Estimated by a model fitted to DFT

surrogate r2SCAN run on α-Al2O3, P_Al bound to a nearest-neighbour Al vacancy in the -1 charge state finished: activation energy for migration = 2.73 eV